Surrogate-model predictions

estimated HSE predicts that substitutional boron on the aluminum site complexed with carbon in an interstitial position in AlN has a binding energy (positive if they attract) (B_Al(0) + C_i(-1) → B_Al–C_i(-1)) of 1.63 eV.